Estimated by a model fitted to DFT

- P-3m1 Zr₅Te₆(10-10)/Fm-3m strontium fluoride (111) interface: ML-r2SCAN+rVV10 (remark: this method failed a lab check: work of separation) work of separation 0.56 J/m²
- I4₁/amd dimolybdenum nitride (001)/Im-3m tantalum(110) interface: ML-r2SCAN+rVV10 work of separation 4.6 J/m²
- Fm-3m NbN(100) on P63/mmc C(0001): ML-r2SCAN+rVV10 work of separation 0.6 J/m²
- Fd-3m LaMg₂(111)/Fd-3m PrMg₂(111) interface: ML-r2SCAN+rVV10 work of separation 1.9 J/m²
- P6₃/mmc rhenium(10-11)/C2/c neodymium niobate (010) interface: ML-r2SCAN+rVV10 (remark: this method failed a lab check: work of separation) work of separation 1.7 J/m²
- I4/mmm protactinium(101)/F-43m indium arsenide (110) interface: ML-r2SCAN+rVV10 (remark: this method failed a lab check: work of separation) work of separation 2.18 J/m²
- Pbcn ditungsten carbide (010)/R-3c alumina(01-12) interface: ML-r2SCAN+rVV10 (remark: this method failed a lab check: work of separation) work of separation 2.86 J/m²
- F-43m ErAuSn(110)/F-43m zinc selenide (110) interface: ML-r2SCAN+rVV10 work of separation 1.17 J/m²
- I41md TaAs(101) on Fm-3m Cu(111): ML-r2SCAN+rVV10 work of separation 2.59 J/m²
- Cmcm BaPd(010)/R-3m RbLaO₂(0001) interface: ML-r2SCAN+rVV10 (remark: this method failed a lab check: work of separation) work of separation 0.16 J/m²
- Im-3m tantalum(111)/I4₁md tantalum phosphide (001) interface: ML-r2SCAN+rVV10 work of separation 4.98 J/m²
- hafnium(0001)/tungsten trioxide (001) stack: ML-r2SCAN+rVV10 (remark: this method failed a lab check: a work of adhesion's change between two substrates) work of separation 3.23 J/m²
- P6₄22 tantalum disilicide (0001)/P6₃/mmc potassium phosphide (0001) interface: ML-r2SCAN+rVV10 (remark: this method failed a lab check: work of separation) work of separation 0.62 J/m²
- AgMg(110) on ScPO4(100) (zircon structure): ML-r2SCAN+rVV10 (remark: this method failed a lab check: a work of adhesion's change between two substrates) work of separation 0.78 J/m²
- I4/m Nb₅Se₄(100)/Fd-3m TiW(100) [bcc (100)] interface: ML-r2SCAN+rVV10 work of separation 2.22 J/m²
- Pm-3m NdHg(100)/I-42m copper cadmium tin sulfide (001) interface: ML-r2SCAN+rVV10 (remark: this method failed a lab check: work of separation) work of separation 3.15 J/m²
- Pnma Pd₃B(110)/P4₃2₁2 yttrium pyrogermanate (001) interface: ML-r2SCAN+rVV10 (remark: this method failed a lab check: work of separation) work of separation 1.19 J/m²
- Pnma NiGe(001) on P4/nmm ZrS(001): ML-r2SCAN+rVV10 work of separation 0.95 J/m²
- Cmcm ZrSi(001) on Pnma BiF3(101): ML-r2SCAN+rVV10 (remark: this method failed a lab check: work of separation) work of separation 1.75 J/m²
- Pnnm Pd2B(010) on R-3c InF3(01-12): ML-r2SCAN+rVV10 (remark: this method failed a lab check: work of separation) work of separation 0.99 J/m²
- Fm-3m sodium fluoride (100)/I4/mmm K₂MgH₄(001) interface: ML-r2SCAN+rVV10 work of separation 0.3 J/m²
- Fd-3m HfMo₂(111)/Pnma platinum silicide (100) interface: ML-r2SCAN+rVV10 work of separation 4.62 J/m²
- Pm-3n V₃Sb(110)/R-3m NaInSe₂(10-14) interface: ML-r2SCAN+rVV10 (remark: this method failed a lab check: work of separation) work of separation 2.72 J/m²
- F-43m boron nitride (110)/F-43m cadmium telluride (100) interface: ML-r2SCAN+rVV10 work of separation 0.29 J/m²
- P-43m Cu3TaTe4(110) on R-3m NaHF2(01-12): ML-r2SCAN+rVV10 work of separation 0.31 J/m²
- Ibam Ba₂ZnAs₂(110)/Pmc2₁ AlInN₂(100) [wurtzite (11-20)] interface: ML-r2SCAN+rVV10 work of separation 0.97 J/m²
- Fd-3m silicon(100)/R-3c gallium oxide (01-12) interface: ML-r2SCAN+rVV10 work of separation 2.1 J/m²
- Fd-3m LaPt2(110) on Fm-3m K2Te(110): ML-r2SCAN+rVV10 (remark: this method failed a lab check: work of separation) work of separation 0.85 J/m²
- Pnnm copper diselenide (001)/I4/mcm pentavanadium trisilicide (110) interface: ML-r2SCAN+rVV10 work of separation 3.53 J/m²
- P6/mmm ytterbium disilicide (10-11)/P6/mmm niobium diboride (0001) interface: ML-r2SCAN+rVV10 work of separation 3.74 J/m²
- R-3m LiPb(10-11)/P4₂/mnm germanium dioxide (100) interface: ML-r2SCAN+rVV10 (remark: this method failed a lab check: work of separation) work of separation 1.2 J/m²
- P-62m Pd₂Ge(11-21)/Pmmn Ag₃Sn(021) interface: ML-r2SCAN+rVV10 work of separation 2.05 J/m²